Estimates, from a fitted model

Columns: ML-estimated phonon thermal conductivity [W/mK]; ML-estimated highest phonon frequency [cm-1]; ML-estimated bulk modulus B [GPa]; ML-estimated θ_D [kelvin]; ML-estimated formation enthalpy per atom [eV/atom]
AgScSe2: 0.8, 246, 61, 216, -1.24
NbSbBi: 3.5, 221, 92, 250, -0.23
SnCrNaSe4: 1.3, 278, 31.9, 192, -0.73
FeSiTe3: 2.0, 493, 32.5, 187, -0.23
AgFeTa (space group F-43m, No. 216): 7.8, 266, 176, 299, 0.08
Pr0.9Fe3.9Co0.1Sb12: 1.3, 255, 91, 300, -0.21
Al4Ba10KSb14: 0.70, 283, 32.8, 191, -0.94
RuGe0.02Sb2Te0.98: 1.8, 231, 79, 230, -0.30
La0.89Fe4Sb11.0584Bi0.9616: 1.3, 246, 89, 292, -0.21
Ag0.8InZn0.2Se2 (space group I-42d, No. 122): 0.69, 228, 46.6, 180, -0.51
Cu2MgTe2: 1.1, 247, 54, 211, -0.48
AgGdC2: 7.9, 1317, 96, 303, -0.07
SrAg2Te2: 0.61, 142, 42.4, 161, -0.83
Sr0.13Mn0.87P: 6.2, 412, 97, 482, -0.64
La4Yb11Te22: 1.2, 156, 48.1, 176, -1.57
PbScTlS3 (space group P2_1/c, No. 14): 1.1, 320, 46.0, 212, -1.20
Cu0.009Ag0.001Bi2Te2S: 0.9, 193, 38.7, 167, -0.22
Cu0.01Sb2Te1.5Se0.5O: 0.67, 433, 37.8, 176, -0.53
Zr5CuAs3: 5.8, 292, 134, 362, -1.02
BCuS3: 4.6, 904, 39.7, 306, -0.38
Ta0.81FeAs0.08Sb0.92 (space group F-43m, No. 216): 8, 294, 161, 340, -0.28
PtSeS: 22, 325, 49.6, 225, -0.38
Pd2Al2Sm (space group I4/mmm, No. 139): 3.9, 306, 106, 234, -0.91
Pr0.9Os4As11.9P0.1: 3.7, 318, 147, 349, -0.40
Ge2Sb2S5: 1.2, 355, 30.5, 233, -0.34
Ge1.01Se0.96S0.04: 1.8, 257, 36.1, 222, -0.28
SnZn2As2: 2.1, 226, 59, 263, -0.20
AlNb4Se2.4As5.6: 5.8, 376, 108, 338, -0.69
OsGe3: 4.2, 281, 151, 352, -0.10
YGeTe3: 1.5, 274, 29.6, 176, -0.85
InSiSe3 (space group R-3, No. 148): 2.0, 536, 37.1, 201, -0.58
Co0.01Fe3.99Pr0.9Sb12: 1.3, 254, 90, 302, -0.21